These calculated values have been blurred a little, so none is exact.

For a system consisting of the Al₀.₂₅Ga₀.₇₅As/GaAs(001) heterojunction with an interfacial H interstitial (1.56 x 10^14 cm^-2), the approximate r2SCAN meta-GGA segregation energy from bulk Al₀.₂₅Ga₀.₇₅As is 0.0 eV.
The binding energy of the complex (neutral defects, isolated defects minus complex) obtained with approximate HSE06 hybrid DFT for the complex formed by a carbon-on-silicon antisite and aluminum incorporated on the silicon sublattice (C_Si–Al_Si) in 3C-silicon carbide (remark: Al_Si(0) may not be converged) is 0.1 eV.
As for Al- or Ga-site In at the Al₀.₂₅Ga₀.₇₅N-on-GaN(0001) interface (2.85 x 10^14 cm^-2), the partition energy E_part (in Al₀.₂₅Ga₀.₇₅N − in GaN) with approximate HSE06 hybrid DFT comes out at -0.20 eV.
For a CdI₂/HfSe₂ van der Waals heterostructure (remark: this method failed a lab check: barrier for holes), the valence band offset ΔEv (positive if lower in CdI₂) at the approximate r2SCAN+rVV10 with HSE06 band edges level of theory is about 1.2 eV.
For the work of separation (WoS) for P21/c Pd7Se2(001) on Pm-3m KMgH3(110) (remark: this method failed a lab check: work of separation), the approximate r2SCAN+rVV10 value is 1.55 J/m^2.
Note that the approximate HSE06 hybrid DFT ΔE (interstitial in GaAs interior minus main interface site) for Cu (interstitial) at the boundary between the GaAs layer and the underlying Ge(110) (1.46 x 10^14 cm^-2) (remark: another sort of site lies lower) is 0.2 eV.
